Neural-network predictions for materials that may not exist.

[ML-DFT (r2SCAN)] Zr2Ni4PbS (P-3m1): modulus of rigidity = 53 GPa
[ML-r2SCAN+rVV10] Cd3Al2Si3As8 (I-43m, cubic): modulus of rigidity = 36 GPa
[ML-DFT (r2SCAN)] Nd2Re2O7 (Fd-3m, cubic): modulus of rigidity = 92 GPa
[ML-DFT (r2SCAN)] BaZn2(AsO4)2 (R-3, rhombohedral): modulus of rigidity = 37 GPa
[ML-DFT (r2SCAN)] SrBiZn2 (Cmcm, orthorhombic): modulus of rigidity = 22 GPa
[ML-DFT (r2SCAN)] Sr2Zn2Si (C2/m, monoclinic): modulus of rigidity = 25 GPa
[ML-r2SCAN+rVV10] LaOsTe (F-43m, cubic): modulus of rigidity = 27 GPa
[ML-DFT (r2SCAN)] Li2Ni3Cu4 (P3m1): modulus of rigidity = 55 GPa
[ML-DFT (r2SCAN)] CaPtF6 (Fm-3m, cubic): modulus of rigidity = 22 GPa
[ML-DFT (r2SCAN)] BaSn4PtO6 (P-1, triclinic): modulus of rigidity = 25 GPa
[ML-DFT (r2SCAN)] LiAlP2Se6 (P-31c, trigonal): modulus of rigidity = 14 GPa
[ML-r2SCAN+rVV10] Zr4NbMo12SbO48 (P31m, trigonal): modulus of rigidity = 20 GPa